Estimated by a model fitted to DFT

film of hexagonal YB2(11-20) on monoclinic Ba2Bi2O5(10-1) by ML-r2SCAN+rVV10 (remark: this method failed a lab check: work of separation) => interface separation energy 1.81 J/m^2
Im-3m Na(110) on R-3m NaInS2(10-11) by ML-r2SCAN+rVV10 (remark: this method failed a lab check: work of separation) => interface separation energy 0.74 J/m^2
film of rhombohedral Pt2Te3(0001) on orthorhombic Ba3P4(010) by ML-r2SCAN+rVV10 (remark: this method failed a lab check: work of separation) => interface separation energy 0.5 J/m^2
film of cubic BaSnO3(100) on tetragonal LaOF(101) by ML-r2SCAN+rVV10 => interface separation energy 1.33 J/m^2
film of tetragonal Cr5B3(112) on orthorhombic Cu2CdSiS4(010) by ML-r2SCAN+rVV10 (remark: this method failed a lab check: work of separation) => interface separation energy 2.2 J/m^2
film of tetragonal Mo5Ge3(110) on cubic CuI(110) by ML-r2SCAN+rVV10 (remark: this method failed a lab check: work of separation) => interface separation energy 1.4 J/m^2
film of hexagonal Cd(10-10) on tetragonal ZnGeAs2(110) by ML-r2SCAN+rVV10 (remark: this method failed a lab check: work of separation) => interface separation energy 1.01 J/m^2
Pm-3m YZn(111) on P63/mcm Ta5N6(0001) by ML-r2SCAN+rVV10 => interface separation energy 3.45 J/m^2
film of cubic CoGa(111) on hexagonal Os(10-10) by ML-r2SCAN+rVV10 => interface separation energy 5.06 J/m^2
film of cubic ErSb(100) on cubic Nb3Al2C(100) by ML-r2SCAN+rVV10 => interface separation energy 2.1 J/m^2
film of orthorhombic Hf3AlN(010) on cubic PdCu3(110) by ML-r2SCAN+rVV10 => interface separation energy 4.49 J/m^2
P42/mnm MoO2(101) on I-42d AgInSe2(101) by ML-r2SCAN+rVV10 (remark: this method failed a lab check: work of separation) => interface separation energy 1.02 J/m^2
I4/mcm Fe2B(001) on I41/a CaMoO4(001) by ML-r2SCAN+rVV10 (remark: this method failed a lab check: work of separation) => interface separation energy 1.58 J/m^2
film of orthorhombic Ir3Si4(100) on orthorhombic ZrSi2(010) by ML-r2SCAN+rVV10 => interface separation energy 3.83 J/m^2
film of cubic LuPd(100) on rhombohedral NaHoS2(10-14) by ML-r2SCAN+rVV10 (remark: this method failed a lab check: work of separation) => interface separation energy 1.49 J/m^2
film of tetragonal YB4(110) on trigonal SnSe2(0001) by ML-r2SCAN+rVV10 (remark: this method failed a lab check: work of separation) => interface separation energy 2.71 J/m^2
P-3m1 TiSe2(0001) on I-42d AgInTe2(110) by ML-r2SCAN+rVV10 (remark: this method failed a lab check: work of separation) => interface separation energy 0.24 J/m^2
film of trigonal V6C5(0001) on monoclinic TiS3(001) by ML-r2SCAN+rVV10 (remark: this method failed a lab check: work of separation) => interface separation energy 2.14 J/m^2
I4/mmm NbGa3(001) on P4mm PbTiO3(210) by ML-r2SCAN+rVV10 (remark: this method failed a lab check: work of separation) => interface separation energy 1.61 J/m^2
Fm-3m Cu(110) on Pm-3m MgPd(110) by ML-r2SCAN+rVV10 => interface separation energy 2.85 J/m^2
film of CuPd(110) on Ta-ended TaN(10−11) (tungsten carbide structure) by ML-r2SCAN+rVV10 (remark: this method has passed no lab check, and failed one on pairs that react) => work of interfacial separation per unit area 4.22 J/m^2
film of cubic LuMg(100) on cubic SrTl(110) by ML-r2SCAN+rVV10 => interface separation energy 1.7 J/m^2
film of cubic ThTe(110) on orthorhombic CaBr2(110) by ML-r2SCAN+rVV10 (remark: this method failed a lab check: work of separation) => interface separation energy 0.43 J/m^2
film of orthorhombic PdGe(101) on orthorhombic KCuO2(010) by ML-r2SCAN+rVV10 (remark: this method failed a lab check: work of separation) => interface separation energy 0.36 J/m^2
film of rhombohedral Bi(0001) on tetragonal MgH2(101) by ML-r2SCAN+rVV10 (remark: this method failed a lab check: work of separation) => interface separation energy 0.26 J/m^2
film of cubic CaTe(100) on tetragonal Ca4Bi2O(001) by ML-r2SCAN+rVV10 => interface separation energy 0.94 J/m^2
film of Rh(001) on Ti-ended CaTiO3(010) (orthorhombic perovskite structure) by ML-r2SCAN+rVV10 (remark: this method failed a lab check: a work of adhesion's change between two substrates) => work of interfacial separation per unit area 1.92 J/m^2
film of orthorhombic Ta5B6(010) on cubic Ta(100) by ML-r2SCAN+rVV10 => interface separation energy 5.94 J/m^2
I4/mcm Pt3Ge(101) on Im-3m Ta(100) by ML-r2SCAN+rVV10 => interface separation energy 4.95 J/m^2
P63mc Ru7B3(0001) on P-3m1 Li2CeP2(0001) by ML-r2SCAN+rVV10 (remark: this method failed a lab check: work of separation) => interface separation energy 2.46 J/m^2
film of cubic Pt(100) on cubic LaSn3(111) by ML-r2SCAN+rVV10 => interface separation energy 3.75 J/m^2
Pm-3m VTc(100) on Pnma SrHfO3(010) by ML-r2SCAN+rVV10 (remark: this method failed a lab check: work of separation) => interface separation energy 3.19 J/m^2